Estimates for ideal, clean interfaces

We ran ML-estimated r2SCAN+rVV10 on hexagonal ruthenium(10-10) with a cubic YbHg(111) overlayer and found that its work of interfacial separation is 3.11 J m-2.
We ran ML-estimated r2SCAN+rVV10 on Fm-3m NdSe(100) on I4/mcm TiSb2(101) and found that its work of interfacial separation is 1.34 J m-2.
We ran ML-estimated r2SCAN+rVV10 on cubic boron arsenide (111)B with a hexagonal beryllium(0001) overlayer (remark: this method failed a lab check: work of separation) and found that its work of interfacial separation is 1.76 J m-2.
When Al-terminated Ti2AlN(0001) (211 MAX type) with a gold(111) overlayer is calculated with ML-estimated r2SCAN+rVV10 (remark: this method has passed no lab check, and failed one on pairs that react), the work of separation (WoS) is 3.28 J m-2.
We ran ML-estimated r2SCAN+rVV10 on orthorhombic palladium monosilicide (111) with a rhombohedral PtCoO2(01-12) overlayer and found that its work of interfacial separation is 2.74 J m-2.
We ran ML-estimated r2SCAN+rVV10 on rhombohedral PtCoO2(0001) with a rhombohedral bismuth(01-12) overlayer and found that its work of interfacial separation is 3.7 J m-2.
When cubic Pd3Sn(100) with a cubic gold(100) overlayer is calculated with ML-estimated r2SCAN+rVV10, the work of interfacial separation is 3.5 J m-2.
We ran ML-estimated r2SCAN+rVV10 on rhombohedral potassium bismuth sulfide (11-20) with a rhombohedral barium hexafluorostannate (01-12) overlayer and found that its work of interfacial separation is 0.42 J m-2.
When rhombohedral ZnPtF6(01-12) with an orthorhombic neodymium gallate (001) overlayer is calculated with ML-estimated r2SCAN+rVV10, the work of interfacial separation is 1.4 J m-2.
We ran ML-estimated r2SCAN+rVV10 on tetragonal lead titanate (210) with a monoclinic zinc metavanadate (201) overlayer and found that its work of interfacial separation is 1.53 J m-2.
We ran ML-estimated r2SCAN+rVV10 on tetragonal Ti5Se4(100) with a hexagonal Zr5Ge3(10-10) overlayer and found that its work of interfacial separation is 1.69 J m-2.
We ran ML-estimated r2SCAN+rVV10 on I4/mmm In(110) on Pm-3m Ca3BiN(100) (remark: this method failed a lab check: work of separation) and found that its work of interfacial separation is 1.32 J m-2.
We ran ML-estimated r2SCAN+rVV10 on rhombohedral sodium bifluoride (01-12) with a tetragonal Ti5Se4(110) overlayer (remark: this method failed a lab check: work of separation) and found that its work of interfacial separation is 0.5 J m-2.
We ran ML-estimated r2SCAN+rVV10 on P63/mcm Zr5Si3(0001) on P-3m1 Ta2C(0001) and found that its work of interfacial separation is 4.49 J m-2.
We ran ML-estimated r2SCAN+rVV10 on cubic lead sulfide (100) with a cubic palladium(100) overlayer (remark: this method failed a lab check: work of separation) and found that its work of interfacial separation is 2.09 J m-2.
When monoclinic lead sesquioxide (10-2) with a monoclinic strontium metasilicate (11-1) overlayer is calculated with ML-estimated r2SCAN+rVV10, the work of interfacial separation is 0.73 J m-2.
When cubic tantalum(110) with a cubic scandium monosulfide (100) overlayer is calculated with ML-estimated r2SCAN+rVV10, the work of interfacial separation is 2.33 J m-2.
When cubic aluminum phosphide (110) with a hexagonal SrPd5(0001) overlayer is calculated with ML-estimated r2SCAN+rVV10 (remark: this method failed a lab check: work of separation), the work of interfacial separation is 2.55 J m-2.
We ran ML-estimated r2SCAN+rVV10 on hexagonal Ti2AlN(0001) with a tetragonal iron palladium (001) overlayer and found that its work of interfacial separation is 5.31 J m-2.
We ran ML-estimated r2SCAN+rVV10 on P63/mcm Y5Si3(10-10) on I4/mmm In(110) and found that its work of interfacial separation is 2.13 J m-2.
We ran ML-estimated r2SCAN+rVV10 on tetragonal barium orthostannate (001) with a tetragonal indium(101) overlayer (remark: this method failed a lab check: work of separation) and found that its work of interfacial separation is 0.76 J m-2.
We ran ML-estimated r2SCAN+rVV10 on tetragonal TaNi2(110) with an orthorhombic Pt3Ge2(101) overlayer and found that its work of interfacial separation is 3.39 J m-2.
When Fd-3m Si(111) on Pbam Ca2SnO4(010) is calculated with ML-estimated r2SCAN+rVV10, the work of interfacial separation is 2.58 J m-2.
We ran ML-estimated r2SCAN+rVV10 on Im-3m Na(100) on Fm-3m SrF2(110) (remark: this method failed a lab check: work of separation) and found that its work of interfacial separation is 0.42 J m-2.